Estimated by a model fitted to DFT

Compound; Functional; Remark; Work of separation [J/m²]
film of Ru₅Si₃(010) on NbAs(001); estimated r2SCAN+rVV10; -; 4.75
film of WN(10-10) on orthorhombic BaTiO₃(100); estimated r2SCAN+rVV10; this method failed a lab check: work of separation; 1.52